These calculated values have been blurred a little, so none is exact

* wurtzite AlN (P63mc), Zr-on-Al substitution immediately neighbouring a single Ge atom replacing Al: approximate HSE06 (remark: the host may rearrange around Ge_Al–Zr_Al(-2)) -1/-2 transition level relative to the CBM (downward) 0.31 eV
* monoclinic HfO2, single Ca atom replacing Hf and Nb occupying one Hf site side by side: approximate HSE06 -1/-2 thermodynamic level below the CBM 2.04 eV
* wurtzite GaN, S on the N sublattice paired with a single O atom replacing N at nearest-neighbour distance: approximate HSE06 distance of the +2/0 level below the conduction band 0.02 eV
* HfZrO4 (Pc), La on Hf's site, an ordered alloy: approximate HSE06 (remark: the host may rearrange around La_Hf(+1)) transition level below conduction band (+1/0) 5.52 eV